Surrogate-model predictions for real and hypothetical materials:

Formula & Theory & Dens. [g/cm3] \\
\hline
amorphous Si$_{29.3}$Ta$_{6.4}$O$_{43}$N$_{21.2}$ & an ML model of a learned potential & 3.61 \\